Estimates, from a fitted model

# ML-estimated high-frequency dielectric constant; ML-estimated highest optical mode frequency [cm⁻¹]; ML-estimated characteristic Debye temperature [K]; ML-estimated mean atomic volume [Å³]; ML-estimated elastic modulus [GPa]
Na2ZrGe3O9 2.95 905 440 13.27 100
Ho2 S2 Se4 Sn1 Zn1 6.7 333 230 24.5 63
Y2As2O7 (Fd-3m) 3.85 820 500 12.25 190
RbCl$_{0.7}$F$_{0.3}$ 2.17 174 180 31.6 23
As1 Bi1 S2 Te1 19.1 292 190 26.0 45
PbZr0.72Ti0.28O3 5.6 773 330 13.94 120
In2MoO5 (Pnma) 5.3 765 450 12.09 180
Ag3 Ge2 Na1 Nb2 O11 4.23 925 340 12.98 90